Surrogate-model predictions

BaMg2P2 (10-11)/SrSe (100) interface | surrogate r2SCAN+rVV10 | W_sep 0.81 J/m2
Fm-3m Ag(111) on P-3m1 SrZn2As2(10-11) | surrogate r2SCAN+rVV10 (remark: this method failed a lab check: work of separation) | W_sep 1.02 J/m2
NdMg2 (111)/VIr3 (111) interface | surrogate r2SCAN+rVV10 | W_sep 3.48 J/m2
CsAu (110)/rhombohedral CuAlO2 (01-12) interface | surrogate r2SCAN+rVV10 | W_sep 0.75 J/m2